Surrogate-model predictions

At the surrogate HSE06 level, Mo incorporated on the Al sublattice paired with Sn incorporated on the Al sublattice in α-Al2O3 shows a binding energy (positive if they attract) (Fermi level at mid-gap) of -0.21 eV.